Estimates, from a fitted model

Columns: ML-estimated melting point [K]; ML-estimated thermal conductivity [W/mK]
Br3 C1 | 274 1.53
La₀.₉₉Nd₀.₀₁ | 1190 11.1
Ca1 O2 Rb2 | 1232 1.87
trigonal Nb2 Ni1 (P3̄m1) | 1758 13.1
Rb₀.₁₅Na₀.₈₅Br | 943 1.53
Tl2Zr(AsS3)2 | 919 0.65
Na1 Rb1 S3 | 635 0.95
KH2C2SeN3 | 464 1.52
Ho1 O5 Re1 | 1399 2.46
monoclinic Ir1 O3 P1 (P2₁/c) | 1117 11.9
I2O7 (C2/c) | 483 5.6
As17 Pb2 | 788 2.74
Na2 S3 Si1 | 977 1.56
ZrAg8O6 | 1252 0.97
Al2 Co3 | 1617 25.8
Rb2Ag3RhF8 | 856 0.56
Al1 Er2 | 1342 6.5
In4NiSe7 | 1179 1.66
Cu1 Pr2 S4 | 1564 1.20
P3 Pb4 | 766 9.2
Nb3H8 | 1023 28.4
Cs1 Tl2 | 680 1.79
Al6 Ca11 Ge10 | 1387 2.61
As1 Cs3 Se3 | 883 0.52
Ga6WS11 | 1346 2.30
Co1 Ir5 O1 | 2063 26.5
indium oxyiodide | 1173 2.81
RbTiSeN | 1316 2.51
Cs0.9Rb0.1 | 313 15.5
Cd2 Cr4 N2 O13 | 1355 2.53
Si3Pb2I16 | 525 0.416
iridium(III) selenide | 1604 6.8